the Ir(001)–NbO(110) interface was studied in ML-r2SCAN+rVV10 (remark: this method failed a lab check), where its interfacial work of adhesion (bounded above by 2γ of the metal) equals 4.4 J m-2. Within ML-r2SCAN+rVV10, the CuAu(101)–TiO2-terminated SrTiO3(001) interface (remark: this method failed a lab check) is found to have an interfacial work of adhesion (bounded above by 2γ of the metal) of 1.0 J m-2. the Sb(0001)–LaInO3(010) interface was studied in ML-r2SCAN+rVV10 (remark: this method failed a lab check), where its interfacial work of adhesion (bounded above by 2γ of the metal) equals 0.6 J m-2. Rh(111) on Sn-ended SrSnO3(010) (orthorhombic perovskite structure) was studied in ML-r2SCAN+rVV10 (remark: this method failed a lab check), where its interfacial work of adhesion (bounded above by 2γ of the metal) equals 2.1 J m-2. Within ML-r2SCAN+rVV10, the CuAu(101)–La2O3(0001) interface (remark: this method failed a lab check) is found to have an interfacial work of adhesion (bounded above by 2γ of the metal) of 0.9 J m-2. Within ML-r2SCAN+rVV10, the Ru(0001)–W2B(101) interface (remark: this method failed a lab check) is found to have an interfacial work of adhesion (bounded above by 2γ of the metal) of 5 J m-2. the Nb(110)–CaWO4(001) interface was studied in ML-r2SCAN+rVV10 (remark: this method failed a lab check), where its interfacial work of adhesion (bounded above by 2γ of the metal) equals 1.6 J m-2. Within ML-r2SCAN+rVV10, the Ce(001)–LaGaO3(010) interface (remark: this method failed a lab check) is found to have an interfacial work of adhesion (bounded above by 2γ of the metal) of 2.9 J m-2.